Machine-learning estimates, not calculations

crystal  theory  remark  interfacial work of separation [J/m²]
cubic YMg(100)/tetragonal Ta2Se(001)  estimated r2SCAN+rVV10  -  1.68
I41md NbAs(001) on Pa-3 RuS2(100)  estimated r2SCAN+rVV10  this method failed a lab check: work of separation  3.03
rock-salt ThSe(100)/trigonal Ag2BaS2(10-11)  estimated r2SCAN+rVV10  this method failed a lab check: work of separation  0.86
α-Pt2Si(112)/orthorhombic HfGeTe4(010)  estimated r2SCAN+rVV10  this method failed a lab check: work of separation  0.85
Th3P4-type Th3Sb4(110)/trigonal SiO2(10-11)  estimated r2SCAN+rVV10  -  2.31
fcc Ag(100)/orthorhombic FeAl3Si2(001)  estimated r2SCAN+rVV10  -  2.3
P-62m TaN(10-10) on P-3c1 Mg4Nb2O9(0001)  estimated r2SCAN+rVV10  this method failed a lab check: work of separation  2.21
Re(0001) on CaMoO4(112) (scheelite type)  estimated r2SCAN+rVV10  this method failed a lab check: a work of adhesion's change between two substrates  1.03
AgMg(110) on AlN(10−10) (wurtzite type)  estimated r2SCAN+rVV10  this method failed its lab check  1.76
trigonal ZrSe2(0001)/fluorite CaF2(111)  estimated r2SCAN+rVV10  -  0.28
Pm-3m TbMg(110) on Im-3m W(110)  estimated r2SCAN+rVV10  -  3.14
tetragonal CoSn2(110)/bcc Ta(110)  estimated r2SCAN+rVV10  -  3.46
fcc Au(100)/cubic LaRu2(111)  estimated r2SCAN+rVV10  -  2.77
Pnnm NiSb2(010) on Im-3m Na(111)  estimated r2SCAN+rVV10  -  1.45
B2 ErMg(100)/perovskite Ti3AlC(100)  estimated r2SCAN+rVV10  -  2.63
fcc Cu(100)/rhombohedral ScAlCO(10-11)  estimated r2SCAN+rVV10  this method failed a lab check: work of separation  2.02
Pa-3 PdAs2(100) on Imma NiFe2O4(100) [spinel (110)]  estimated r2SCAN+rVV10  this method failed a lab check: work of separation  1.21
Ir(001) on AlF3(10−10) (rhombohedral trifluoride type)  estimated r2SCAN+rVV10  this method failed a lab check: a work of adhesion's change between two substrates  0.28
Y(0001) on LiTaO3(11−20) (lithium niobate type)  estimated r2SCAN+rVV10  this method failed a lab check: a work of adhesion's change between two substrates  2.36
MAX-phase Ti2GaN(0001)/fcc Al(100)  estimated r2SCAN+rVV10  -  4.11
hexagonal Hf5Al3N(10-10)/cubic SrTl(110)  estimated r2SCAN+rVV10  -  1.96
L12 ScRh3(111)/rhombohedral Ga2O3(0001)  estimated r2SCAN+rVV10  this method failed a lab check: work of separation  2.29
L12 ThRh3(111)/rock-salt TbAs(100)  estimated r2SCAN+rVV10  -  2.5
hexagonal BaAg5(11-21)/cubic Nb3Ge(100)  estimated r2SCAN+rVV10  -  2.32
Fm-3m Th(111) on I-42m Cu2HgSiTe4(103)  estimated r2SCAN+rVV10  this method failed a lab check: work of separation  2.36
cubic MgAg(110)/β-Ag2MoO4(110)  estimated r2SCAN+rVV10  this method failed a lab check: work of separation  2.09
Pm-3m ScPd3(110) on Fm-3m PbTe(110)  estimated r2SCAN+rVV10  this method failed a lab check: work of separation  1.88
P21/c MoO2(10-1) on P4/mmm FePd(101)  estimated r2SCAN+rVV10  -  1.73
Pnma LaAsTe(001) on R-3m KTbS2(10-14)  estimated r2SCAN+rVV10  -  0.82
α-V2C(110)/D03 LaMg3(100)  estimated r2SCAN+rVV10  -  2.76
Pnma Ir2Si(010) on P4/mmm FePt(100)  estimated r2SCAN+rVV10  -  4.47
Ia-3 La2O3(110) on Fm-3m GeTe(110)  estimated r2SCAN+rVV10  -  0.79